ML-r²SCAN+rVV10 predicts that LaIn2 in Pm has a formation energy from the elements of -0.68 eV/atom. ML-r2SCAN meta-GGA gives WB on AlN(0001) a γ_int of 2.86 J/m2. ML-r²SCAN+rVV10 gives TiSi-terminated Ti5Si3(10−11) covered by Ag(001) (remark: this method failed a lab check) a reversible work per unit area to separate the interface into two free surfaces of 2.32 J/m2. an ML model of the study of adsorption in HSE06 (starting from r²SCAN's structures) predicts that the (102) surface plane of LiGeVO5 in #62 has a HSE06 adsorption energy of H of -1.23 eV.